Machine-learning estimates for real and hypothetical materials (not first-principles results):

At the ML-r2SCAN+rVV10 level, Si28.4Mg14.6O28.5N28.5 glass (remark: a learned potential made the glass) shows a cation coordination number (mean) of 4.2.